Properties predicted by machine learning:

With ML-r²SCAN+rVV10, we obtain for 1L BiOCl on a WSi₂(110) electrode a unrelaxed work of separation of 0.50 J/m².

Calculations on monolayer MoS2 on W(100) with ML-r²SCAN+rVV10 yield a unrelaxed work of separation of 2.83 J/m².

Calculations on monolayer antimonene on HfN(100) with ML-r²SCAN+rVV10 yield a unrelaxed work of separation of 1.75 J/m².

Calculations on 1L WSi₂N₄ on an Au(110) electrode with ML-r²SCAN+rVV10 yield a unrelaxed work of separation of 0.51 J/m².

With ML-r²SCAN+rVV10, we obtain for 1L GaTe on a Zn(0001) electrode a unrelaxed work of separation of 0.35 J/m².

Calculations on monolayer PtS2 on Nb2CS2 with ML-r²SCAN+rVV10 yield a unrelaxed work of separation of 0.29 J/m².

With ML-r²SCAN+rVV10, we obtain for 1L WSi₂N₄ on a Mo(110) electrode a unrelaxed work of separation of 0.88 J/m².

With ML-r²SCAN+rVV10, we obtain for monolayer GeS on TiTe2 a unrelaxed work of separation of 0.30 J/m².